Output of a DFT surrogate (not simulated directly)

With ML-r²SCAN with HSE06 band edges, we obtain for Sn_In in monoclinic indium sulfide (space group Cc, No. 9) (growth conditions giving the lowest defect formation energy) (remark: further charges may be stable) a formation energy with Fermi level at valence band top (charge -1) of 2.72 eV.